Estimated by a model fitted to DFT

At the estimated r2SCAN+rVV10 level, CuZn(110) in contact with NaTaO3(120) (remark: this method failed a lab check: a work of adhesion's change between two substrates) shows a work of separation of 0.55 J/m².
At the estimated r2SCAN+rVV10 level, TaSe3(10-1) covered by Nb(110) shows a work of separation of 2.44 J/m².
According to estimated r2SCAN+rVV10, cubic ZnS(110) covered by Bi2Te2Se(0001) has a work of separation of 0.26 J/m².
At the estimated r2SCAN+rVV10 level, Nb4O5(101) covered by Rh(100) shows a work of separation of 2.95 J/m².
According to estimated r2SCAN+rVV10, LaP(100) covered by cubic ZrO2(111) has a work of separation of 0.78 J/m².
At the estimated r2SCAN+rVV10 level, PbF4(001) covered by bcc W(110) (remark: this method failed a lab check: work of separation) shows a work of separation of 4.51 J/m².
According to estimated r2SCAN+rVV10, Ge(100) covered by Ga4GeO8(201) has a work of separation of 1.24 J/m².
According to estimated r2SCAN+rVV10, P63/mmc Os(10-10) on P63/mmc Hf2S(0001) has a work of separation of 5.57 J/m².
At the estimated r2SCAN+rVV10 level, Zr9S2(001) covered by LaBi(100) shows a work of separation of 1.8 J/m².
At the estimated r2SCAN+rVV10 level, Pm-3n Nb3Ge(111) on Fm-3m Cu(100) shows a work of separation of 3.22 J/m².
At the estimated r2SCAN+rVV10 level, InAs(100) covered by B6P(10-11) shows a work of separation of 2.54 J/m².
According to estimated r2SCAN+rVV10, Cu3Sn(001) covered by Mo2B(001) has a work of separation of 3.4 J/m².
According to estimated r2SCAN+rVV10, Hf(10-10) covered by Ti(10-10) has a work of separation of 3.96 J/m².
At the estimated r2SCAN+rVV10 level, P63/mmc Ta2AlC(0001) on F-43m ThNiSn(110) (remark: this method failed a lab check: work of separation) shows a work of separation of 3.4 J/m².
According to estimated r2SCAN+rVV10, La(001) in contact with C54-type TiSi2(010) (remark: this method has passed no lab check, and failed one on pairs that react) has a work of separation of 2.79 J/m².
According to estimated r2SCAN+rVV10, BaSnO3(100) covered by SrTiN2(001) has a work of separation of 1.47 J/m².
According to estimated r2SCAN+rVV10, MoN(11-20) covered by Ta2Ni(211) has a work of separation of 4.83 J/m².
According to estimated r2SCAN+rVV10, InGaP2(100) [zincblende (110)] covered by LaTaO4(100) has a work of separation of 0.94 J/m².
According to estimated r2SCAN+rVV10, Im-3m V(100) on P63/mmc Cd(10-11) has a work of separation of 2.82 J/m².
According to estimated r2SCAN+rVV10, Ag2BaGeS4(001) covered by Au(100) (remark: this method failed a lab check: work of separation) has a work of separation of 1.07 J/m².
At the estimated r2SCAN+rVV10 level, Pm-3m HoTl(100) on I41/amd YSi2(001) shows a work of separation of 2.58 J/m².
According to estimated r2SCAN+rVV10, K2PtCl6(100) covered by Nb3Al2C(100) (remark: this method failed a lab check: work of separation) has a work of separation of 1.65 J/m².
At the estimated r2SCAN+rVV10 level, K(110) in contact with BaF2(111) (remark: this method failed a lab check: a work of adhesion's change between two substrates) shows a work of separation of 0.3 J/m².
According to estimated r2SCAN+rVV10, La(001) on Mo5Si3(101) (W5Si3 structure) (remark: this method has passed no lab check, and failed one on pairs that react) has a work of separation of 3.29 J/m².